A fitted model's guesses for real and hypothetical materials (not simulated directly):

1. Sn$_8$H$_{12}$Cl$_2$N$_6$O$_4$ [C2/c, no. 15]: ML-r2SCAN+rVV10 shifted to the HSE06 gap photon energy at which the direct absorption coefficient reaches 1 μm⁻¹ 3.1 eV
2. Cs$_2$TlSn$_2$Se$_4$ [C2/m, no. 12]: ML-r2SCAN+rVV10 shifted to the HSE06 gap photon energy at which the direct absorption coefficient reaches 1 μm⁻¹ 0.8 eV
3. Ba$_2$PtSnO$_6$ [R-3m, no. 166]: ML-r2SCAN shifted to the HSE06 gap photon energy at which the direct absorption coefficient reaches 1 μm⁻¹ 3.3 eV
4. YPdSb [F-43m]: ML-r2SCAN shifted to the HSE06 gap photon energy at which the direct absorption coefficient reaches 1 μm⁻¹ 1.4 eV